Predictions of a model fitted to DFT for materials that may not exist (not calculations)

Formula  Space group  Case  Functional  Remark  Result
Au2GaAlO4  P-3m1  -  ML-DFT-HSE06  without LO-TO splitting  maximum zone-center phonon frequency (no LO-TO splitting) 773 cm⁻¹
CsSm2AgSe4  Cmcm  -  ML-DFT-r2SCAN  -  ΔE_f -1.76 eV per atom
Pd14GaSn  Cmcm  -  ML-DFT-r2SCAN  -  ħω_p 3.90 eV
Ca36IrN11S18  P321  -  ML-HSEsol  -  ΔE_f -1.69 eV per atom
TiPdGe/InAlP2(001)  -  -  ML-DFT-r2SCAN  -  interface energy per unit area 0.49 J m-2
Mn3Ga(001) (I4/mmm) on CaZrO3(010) (Pnma)  -  -  ML-r2SCAN+rVV10 with HSE06 band edges  this method failed a lab check  electron barrier height 1.74 eV
CdV2O6  C2/m  at 300 K  ML-DFT-r2SCAN  -  isotope-pure lattice thermal conductivity (LTC) 4.3 W m-1 K-1
Zn3GeO5  P2_1  -  ML-DFT-r2SCAN  -  conduction-band effective mass 0.29 m_0